# Neural-network predictions for possibly hypothetical materials

| Compound | Symmetry | Case | Functional | Remark | Result |
|---|---|---|---|---|---|
| MgZnSe2 | R3m | Al on Zn's site | ML-HSE | further charges may be stable | (+1/0) defect level above the top of the valence band 2.76 eV |
| BaTiO₃/BaSn₀.₇₅Hf₀.₂₅O₃ interface grown on NdGaO₃(001) | - | - | an ML model of a dielectric-dependent hybrid + spin-orbit coupling | this method failed a lab check | valence band offset of BaTiO₃ with respect to BaHf₀.₂₅Sn₀.₇₅O₃ 0.94 eV |
| amorphous Sb45Ta42Mg9Al4 oxide | - | - | ML-r²SCAN | a learned potential made the glass | estimated energy gap including band tails 3.21 eV |
| TiN(001)/rock salt-type CaO(110) | - | - | ML-r2SCAN+rVV10 | this method failed a lab check | work of separation 1.27 J m-2 |